Estimated by a model fitted to DFT

* wurtzite gallium(III) nitride (space group P6_3mc), interstitial Fe (Fe_i) diffusion, q=+3: ML-estimated r²SCAN migration barrier 1.48 eV
* Si2N2O (space group Cmc21), Zn on Si's site next to interstitial Fe: ML-estimated HSE pair binding energy for EF at the VBM (positive if bound) 1.47 eV
* tetragonal strontium titanium oxide (space group I4/mcm), Ge–F defect pair (Ge_Ti–F_i): ML-predicted HSE (remark: shallow levels aren't counted) (+1/0) charge transition level above the VBM 0.52 eV
* θ-Al2O3 (space group C2/m), Fe on Al's site next to Li on Al's site: ML-predicted HSE pair binding energy for EF at the VBM (positive if bound) -0.15 eV
* hafnium zirconate (space group Pc), Ga–Re defect pair (Ga_O–Re_Zr), an ordered alloy: surrogate HSE (remark: shallow levels aren't counted) (+8/+6) charge transition level above the VBM 1.77 eV
* diamond cubic Si (space group Fd-3m), O on Si's site next to interstitial Li: ML-estimated HSE pair binding energy for (O_Si–Li_i)⁻¹ formed from O_Si⁻¹ + Li_i⁺¹ + e⁻ (positive if bound) 1.47 eV
* monoclinic HfO2 (space group P21/c), Ag on Hf's site next to interstitial Cu: estimated HSE (remark: shallow levels aren't counted) (+2/+1) charge transition level above the VBM 0.62 eV
* zinc-blende SiGe, C–Cr defect pair (C_i–Cr_i), an ordered alloy: ML-estimated HSE pair binding energy for (C_i–Cr_i)⁰ formed from C_i⁰ + Cr_i⁰ (positive if bound) 1.9 eV
* h-BN (space group P63/mmc), Fe on B's site next to N on B's site: ML-predicted HSE pair binding energy for (Fe_B–N_B)⁻² formed from Fe_B⁻¹ + N_B⁻¹ (positive if bound) 1.2 eV
* 4H-carborundum, O–Pt defect pair (O_C–Pt_C): ML-predicted HSE pair binding energy for EF at the VBM (positive if bound) -1.29 eV
* alpha-quartz silicon dioxide (space group P3_221), vacancy–H defect pair (V_Si–H_i): estimated HSE pair binding energy for EF at the CBM (positive if bound) -0.06 eV
* HfSiO4 (space group I41/amd), P on Si's site next to S on O's site: ML-HSE pair binding energy for EF at midgap (positive if bound) 0.48 eV
* beta-gallia, Mg–Cl defect pair (Mg_Ga–Cl_i): estimated HSE (remark: shallow levels aren't counted) (0/-1) charge transition level above the VBM 3.25 eV
* CuAu-I ordered InGaAs2 (space group P-4m2), K–K defect pair (K_In–K_In), an ordered alloy: ML-estimated HSE pair binding energy for EF at the CBM (positive if bound) -0.5 eV
* monoclinic zirconium oxide, Si–Zn defect pair (Si_Zr–Zn_Zr): estimated HSE (remark: shallow levels aren't counted) (-2/-3) charge transition level above the VBM 5.13 eV
* rutile stannic oxide (space group P4_2/mnm), Ag–H defect pair (Ag_Sn–H_i): ML-estimated HSE (remark: shallow levels aren't counted) (-1/-2) charge transition level above the VBM 1.56 eV
* rhombohedral yttrium oxide fluoride (space group R-3m), interstitial Si (Si_i) diffusion, q=-2: ML-predicted HSE migration barrier 1.65 eV
* GaAs (space group F-43m), O migration by the interstitial mechanism, zinc-blende, charge 0: ML-estimated r²SCAN migration barrier 1.96 eV
* wurtzite aluminium nitride, nitrogen divacancy (V_N–V_N): ML-predicted HSE pair binding energy for (V_N–V_N)⁻² formed from V_N⁻¹ + V_N⁻¹ (positive if bound) 0.97 eV
* α-quartz germanium oxide (space group P3_121), interstitial Cr (Cr_i) diffusion, q=+1: estimated r²SCAN migration barrier 0.24 eV
* Ge (space group Fd-3m), Te migration by the interstitial mechanism, diamond-cubic, charge 0: estimated r²SCAN migration barrier 1.3 eV
* cubic yttrium(III) oxide (space group Ia-3), Sn–Co defect pair (Sn_Y–Co_i): estimated HSE (remark: shallow levels aren't counted) (+4/+3) charge transition level above the VBM 0.56 eV
* zinc-blende indium(III) phosphide (space group F-43m), N–Cl defect pair (N_P–Cl_i): surrogate HSE pair binding energy for neutral pair from neutral constituents (positive if bound) 0.64 eV